1. As<sub>2</sub>Te<sub>2</sub>Se (space group C2/m, no. 12): ML-r2SCAN optical dielectric constant calculated with r2SCAN 21.2
2. PrPdZn (space group P-62m, no. 189): ML-r2SCAN bulk modulus 84 GPa
3. Ti<sub>2</sub>Fe<sub>3</sub>Si (space group P6<sub>3</sub>/mmc, no. 194), pair of Si_Fe and Fe_Si antisite defects, charge: 0: ML-r2SCAN energy required to interchange two atoms on nearby lattice sites 1.03 eV
4. Cu4Si3P12W (space group I41/a): ML-r2SCAN average electron effective mass 0.71 m0